According to ML-r2SCAN, the (100) surface of Bi2MgO4 (P42/mbc) has a surface energy of 0.48 J/m2.
At the ML-r2SCAN level, the (101) surface plane of AgFePO4 (No. 62) shows a surface energy of 0.62 J/m2.
At the ML-r²SCAN+rVV10 level, the (10-10) surface plane of Sr4LiAg3As4S16 (No. 146) shows a surface energy of 0.45 J/m2.
At the ML-r2SCAN level, the (112) surface plane of Ra3Sr2Ti2N6 (No. 15) shows a surface energy of 0.74 J/m2.
According to ML-r2SCAN, the (111) surface plane of Ni4AuZn5 (No. 123) has a surface energy of 1.55 J/m2.
At the ML-r²SCAN+rVV10 level, the (001) surface plane of Al5Sb3Se3 (No. 25) shows a surface energy of 0.64 J/m2.
At the ML-r2SCAN level, the (01-18) surface of Th2C (R-3m) shows a surface energy of 1.00 J/m2.
At the ML-r2SCAN level, the (103) surface plane of Ba3GeSe2 (No. 71) shows a surface energy of 0.34 J/m2.
At the ML-r²SCAN+rVV10 level, the (011) surface plane of Ga5As3S3 (No. 33) shows a surface energy of 0.75 J/m2.
According to ML-r2SCAN, the (001) surface of LiGaTiSe4 (Pc) has a surface energy of 0.22 J/m2.
According to ML-r2SCAN, the (0001) surface plane of ZrAsTe (No. 162) has a surface energy of 0.08 J/m2.
At the ML-PBEsol level, the (0001) surface plane of Al3O3(PO4) (No. 157) shows a surface energy of 1.42 J/m2.
At the ML-r2SCAN level, the (112) surface of ThPt (Pmmn) shows a surface energy of 1.21 J/m2.
According to ML-r2SCAN, the (131) surface plane of U8GaNi8Pd7 (No. 65) has a surface energy of 1.48 J/m2.
At the ML-r2SCAN level, the (100) surface of PoS3 (C2/m) shows a surface energy of 0.09 J/m2.
According to ML-r²SCAN+rVV10, the (02-1) surface plane of CsSbBrF3 (No. 2) has a surface energy of 0.22 J/m2.
According to ML-r2SCAN, the (211) surface of Ta13C2 (P42/mnm) has a surface energy of 2.93 J/m2.
At the ML-r²SCAN+rVV10 level, the (11-22) surface plane of La6Co2Rh (No. 162) shows a surface energy of 0.77 J/m2.
According to ML-r2SCAN, the (07-72) surface plane of ScTi6Rh7 (No. 148) has a surface energy of 1.90 J/m2.
According to ML-r2SCAN, the (110) surface of Pt2CuPTeSe3 (Pmn21) has a surface energy of 0.45 J/m2.
At the ML-r²SCAN+rVV10 level, the (0001) surface plane of KAl2GeAs (No. 156) shows a surface energy of 0.52 J/m2.
According to ML-r²SCAN+rVV10, the (10-1) surface of LaMg5TeSe6 (P21) has a surface energy of 0.51 J/m2.
At the ML-r2SCAN level, the (11-20) surface plane of ScHfSbO6 (No. 149) shows a surface energy of 1.44 J/m2.
At the ML-r²SCAN+rVV10 level, the (10-14) surface of Ag2TiOS2 (R3) shows a surface energy of 0.58 J/m2.